| formula | space group | functional | remark | result |
|---|---|---|---|---|
| amorphous Ca45Ti30Mg25 | - | ML-DFT (r2SCAN) | a learned potential made the glass | E_form 0.2 eV per atom |
| BaSr2WN4 | #47 | ML-r2SCANh | - | high-frequency dielectric constant ε_∞ 4.7 |